These calculated values have been blurred a little, so none is exact.

Using approximate r²SCAN, we find that the activation energy of diffusion for vacancy-assisted diffusion of substitutional Mo on Ag sites in Ag is about 1.53 eV.
Approximate r²SCAN activation energy of diffusion for vacancy-assisted diffusion of substitutional Mg on Ag sites in Ag: about 1.48 eV.
In the case of vacancy-assisted diffusion of substitutional Ta on Rh sites in Rh, the activation energy of diffusion from approximate r²SCAN is 4.1 eV.
Approximate r²SCAN puts the activation energy of diffusion for vacancy-assisted diffusion of substitutional Mn on Mo sites in Mo at about 4.2 eV.
When vacancy-assisted diffusion of substitutional Mn on Pt sites in Pt (remark: In r2SCAN the guest polarises the host, so that the supercell has 16 Bohr magnetons at the lowest form, and 8 at the saddle) is treated with approximate r²SCAN, the activation energy of diffusion is about 1.53 eV.
Applied to vacancy-assisted diffusion of substitutional In on Al sites in Al, approximate r²SCAN gives the activation energy of diffusion as 1.89 eV.
Approximate r²SCAN puts the activation energy of diffusion for vacancy-assisted diffusion of substitutional Co on Rh sites in Rh at about 3.0 eV.
Using approximate r²SCAN, we find that the activation energy of diffusion for vacancy-assisted diffusion of substitutional vanadium on Ir sites in Ir is about 4.72 eV.
In the approximate r²SCAN description of Ta migration by the vacancy mechanism in Mo (Im-3m, bcc, on Mo's site, paired with a vacancy of Mo), the activation energy of diffusion is about 5.30 eV.
